Surrogate-model predictions

- tetragonal Ir3Si(101) on cubic Ni(100): ML-predicted r2SCAN+rVV10 work of separation per unit area 4.61 J/m^2
- rhombohedral NiCl2(0001) on trigonal SrMg2N2(0001): ML-predicted r2SCAN+rVV10 work of separation per unit area 0.47 J/m^2
- hexagonal MoC(10-10) on rhombohedral MoB2(10-11): ML-predicted r2SCAN+rVV10 work of separation per unit area 5.81 J/m^2
- Cmc21 WP2(021) on Cmcm CaPtO3(010): ML-predicted r2SCAN+rVV10 (remark: this method failed a lab check: work of separation) work of separation per unit area 2.77 J/m^2
- cubic HfB12(100) on orthorhombic CdP2(100): ML-predicted r2SCAN+rVV10 (remark: this method failed a lab check: work of separation) work of separation per unit area 1.78 J/m^2
- Ia-3 Sc2O3(110) on R-3c AlF3(11-20): ML-predicted r2SCAN+rVV10 work of separation per unit area 1.63 J/m^2
- cubic Pt(110) on orthorhombic YFeO3(001): ML-predicted r2SCAN+rVV10 (remark: this method failed a lab check: work of separation) work of separation per unit area 2.35 J/m^2
- tetragonal Ta2Si(112) on rhombohedral TeO3(0001): ML-predicted r2SCAN+rVV10 (remark: this method failed a lab check: work of separation) work of separation per unit area 7.32 J/m^2
- cubic ScAl3(100) on hexagonal NbN(10-12): ML-predicted r2SCAN+rVV10 work of separation per unit area 3.85 J/m^2
- Y(0001)/X1 oxyorthosilicate-type La2SiO5(100) interface: ML-predicted r2SCAN+rVV10 (remark: this method failed a lab check: a work of adhesion's change between two substrates) interface separation energy 1.42 J/m^2
- Fm-3m Pt(111) on I4/mmm Ba2HfS4(001): ML-predicted r2SCAN+rVV10 (remark: this method failed a lab check: work of separation) work of separation per unit area 1.52 J/m^2
- Os(0001)/paratellurite-type TeO2(101) interface: ML-predicted r2SCAN+rVV10 (remark: this method failed a lab check: a work of adhesion's change between two substrates) interface separation energy 1.13 J/m^2
- hexagonal Ru7B3(0001) on rhombohedral PtCoO2(0001): ML-predicted r2SCAN+rVV10 work of separation per unit area 5.64 J/m^2
- cubic Mo3Ga(100) on rhombohedral Al2O3(01-12): ML-predicted r2SCAN+rVV10 (remark: this method failed a lab check: work of separation) work of separation per unit area 1.96 J/m^2
- cubic LaNi2(100) on trigonal CaSb2O6(10-12): ML-predicted r2SCAN+rVV10 (remark: this method failed a lab check: work of separation) work of separation per unit area 3.86 J/m^2
- cubic HoMg(100) on cubic VIr3(110): ML-predicted r2SCAN+rVV10 work of separation per unit area 4.76 J/m^2
- hexagonal LaZn5(0001) on cubic NdCd(110): ML-predicted r2SCAN+rVV10 work of separation per unit area 2.27 J/m^2
- hexagonal Nb2AlC(10-10) on hexagonal NbSe2(0001): ML-predicted r2SCAN+rVV10 work of separation per unit area 1.4 J/m^2
- orthorhombic Nb2B3(010) on cubic BeS(111)A: ML-predicted r2SCAN+rVV10 (remark: this method failed a lab check: work of separation) work of separation per unit area 2.44 J/m^2
- cubic LaBi(100) on cubic LaH2(111): ML-predicted r2SCAN+rVV10 work of separation per unit area 1.27 J/m^2
- hexagonal Ru(10-10) on orthorhombic FeAs2(010): ML-predicted r2SCAN+rVV10 (remark: this method failed a lab check: work of separation) work of separation per unit area 3.22 J/m^2
- tetragonal IrO2(101) on monoclinic SrNb2O6(101): ML-predicted r2SCAN+rVV10 (remark: this method failed a lab check: work of separation) work of separation per unit area 1.45 J/m^2
- Fm-3m DyH2(110) on Fm-3m VN(100): ML-predicted r2SCAN+rVV10 work of separation per unit area 1.76 J/m^2
- monoclinic MgWO4(110) on tetragonal CoF2(110): ML-predicted r2SCAN+rVV10 work of separation per unit area 0.99 J/m^2